# Surrogate-model predictions for known or invented materials (not first-principles results)

According to ML-HSE06, AlAs3S5Cl4 (#14) has an estimated band gap E_g of 3.3 eV. At the ML-HSE06+D3 level, PSe (#14) shows an estimated band gap E_g of 2.7 eV. According to ML-HSE06, MnP3O9 (manganese(III) metaphosphate) (#2) has an estimated band gap E_g of 3.4 eV. According to ML-HSE06, AlGaZnSiP4 (#113) has an estimated band gap E_g of 2.0 eV. According to ML-HSE06, AgErKCsF6 (#225) (remark: 4f levels left out) has an estimated band gap E_g of 5.0 eV. According to ML-HSE06, Ag2ZrRb2Se2S2 (#21) has an estimated band gap E_g of 2.7 eV. According to ML-HSE06, BaAs2Xe5F22 (#69) has an estimated band gap E_g of 4.7 eV. At the ML-G0W0 with spin-orbit coupling level, CsS2IO8 (#12) shows an estimated band gap E_g of 5.4 eV. At the ML-HSE06 level, Y3NS2 (#71) shows an estimated band gap E_g of 0.0 eV. According to ML-HSE06, GaMg5CsS7 (#31) has an estimated band gap E_g of 4.1 eV. At the ML-GW (G₀W₀@HSE06) level, B2S3 (boron sulfide) (#169) shows an estimated band gap E_g of 3.9 eV. According to ML-HSE06, PbKF3 (#46) has an estimated band gap E_g of 5.0 eV. According to ML-HSE06, AuAgGe2Te4 (#82) has an estimated band gap E_g of 0.2 eV. According to ML-HSE06, In2Ba3Ge3Se12 (#2) has an estimated band gap E_g of 2.2 eV. At the ML-HSE06 level, MgEr2S4 (#227) (remark: 4f levels left out) shows an estimated band gap E_g of 2.8 eV. According to ML-HSE06, Ba3Sb2S7 (C2/c) has an estimated band gap E_g of 2.9 eV. At the ML-HSE06 level, CaBa2Te3 (#22) shows an estimated band gap E_g of 2.3 eV. According to ML-HSE06, NpPbCa2O6 (#148) has an estimated band gap E_g of 3.1 eV. At the ML-HSE06 level, ordered Rb0.5K0.5TlF4 (#55) shows an estimated band gap E_g of 4.5 eV. At the ML-HSE06 level, ordered GeTe0.75Se0.25 (#166) shows an estimated band gap E_g of 0.4 eV. According to ML-HSE06, WZn3N4 (#61) has an estimated band gap E_g of 3.7 eV. According to ML-HSE06, C20H40Ag2N2O6S8 (#2) has an estimated band gap E_g of 4.0 eV. At the ML-HSE06 level, C14H13Ni2NO5P2 (#2) shows an estimated band gap E_g of 3.6 eV. At the ML-HSE06 level, ReMo4W7O32 (#1) shows an estimated band gap E_g of 0.4 eV.